Machine-learning estimates, not calculations

[ML-estimated DFT-HSE06] β-N₄Si₃, As_Si-As_Si complex: complex binding energy for (As_Si-As_Si)[2+] formed from As_Si[+] + As_Si[+] (positive if bound) = -0.66 eV
[estimated DFT-HSE06] alpha-quartz SiO2 [P3221], C on Si's site next to Ca on Si's site: complex binding energy for Fermi level in the middle of the gap (positive if bound) = 1.13 eV